Calculated results with some random noise added

approximate HSE06 predicts that a complex of yttrium on the hafnium site and an extra, interstitial fluorine atom in monoclinic HfO2 (remark: the host may rearrange around Y_Hf–F_i(-1); Y_Hf–F_i can rearrange into a lower defect; the host may rearrange around F_i(0); F_i can rearrange into a lower defect) has a reaction energy gain for Y_Hf(-1) + F_i(0) → Y_Hf–F_i(-1) of 0.67 eV.